Task: estimate the ML model of the study of adsorption in HSE06+D4 (starting from r2SCAN+rVV10's structures) result for the (0001) surface plane of V4Ge2C3 in P-3m1.
Answer: adsorption energy of S by HSE06+D4 -0.45 eV

Task: estimate the ML model of the study of adsorption in HSE06 (starting from r2SCAN's structures) result for the (110) surface plane of NbPt3Si in P-4m2.
Answer: adsorption energy of H by HSE06 -0.63 eV

Q: What does an ML model of the study of adsorption in HSE06 (starting from r2SCAN's structures) give for the (11-20) surface plane of Sr3Ca2Zn5S10 in R3?
A: The adsorption energy of CO by HSE06 is -0.42 eV.

Q: What does an ML model of the study of adsorption in HSE06 (starting from r2SCAN+rVV10's structures) give for the (10-14) surface of AgSiAsS in R3m?
A: The adsorption energy of H by HSE06 is -0.32 eV.

Q: What does an ML model of the study of adsorption in HSE06+D4 (starting from r2SCAN's structures) give for the (301) surface plane of Mg5Ni4 in I4/mmm?
A: The adsorption energy of H by HSE06+D4 is -0.92 eV.

Q: What does ML-RPBE give for the (111) surface plane of CaBi4O9 in P2/c?
A: The adsorption energy of H by RPBE is -1.43 eV.

Q: What does ML-RPBE give for the (101) surface plane of Co2Pd in Pnma?
A: The adsorption energy of H by RPBE is -0.30 eV.

Q: What does ML-RPBE give for the (10-1) surface of Sc4Te5Se in C2/m?
A: The adsorption energy of O by RPBE is 0.06 eV.

Q: What does an ML model of the study of adsorption in HSE06 (starting from r2SCAN's structures) give for the (103) surface of YPd4Ag3 in I4/mmm?
A: The adsorption energy of CO by HSE06 is -1.54 eV.

Q: What does an ML model of the study of adsorption in HSE06+D4 (starting from r2SCAN's structures) give for the (21-30) surface plane of SrTc2 in P6_3/mmc?
A: The adsorption energy of CO by HSE06+D4 is -2.91 eV.

Q: What does ML-RPBE give for the (120) surface plane of Rh4GeBi in Pmn2_1?
A: The adsorption energy of Cl by RPBE is -0.81 eV.

Q: What does ML-RPBE give for the (170) surface plane of YAgGa2 in Cmcm?
A: The adsorption energy of O by RPBE is -1.30 eV.